Rough figures, taken from calculations and perturbed at random

crystal & symmetry & system & method & binding energy (positive = bound) for $\mathrm{F_{O}}$[-] + $\mathrm{Mg_{Hf}}$[2-] -> ($\mathrm{F_{O}}$-$\mathrm{Mg_{Hf}}$)[3-] [eV] \\
\hline
HfO$_2$ (hafnium oxide) & Pca2$_1$ & magnesium-fluorine pair ($\mathrm{Mg_{Hf}}$–$\mathrm{F_{O}}$) & approximate DFT-HSE06 & 0.43 \\